Surrogate-model predictions

According to ML-predicted r2SCAN+rVV10, Cu2HgSiS4(010) [Pmn2_1] covered by CaSb2O6(10-11) [P-31m] has a work of separation of 0.4 J/m².
At the ML-predicted r2SCAN+rVV10 level, Rb2O(110) [Fm-3m] covered by Si3Ge(112) [P-4m2] [diamond structure (110)] shows a work of separation of 1 J/m².
According to ML-predicted r2SCAN+rVV10, P-62m TaN(10-10) on P-421c Pd4S(100) has a work of separation of 4.2 J/m².
At the ML-predicted r2SCAN+rVV10 level, Fm-3m Au(110) on P63/mmc CaIn2P2(10-10) (remark: this method failed a lab check: work of separation) shows a work of separation of 1.3 J/m².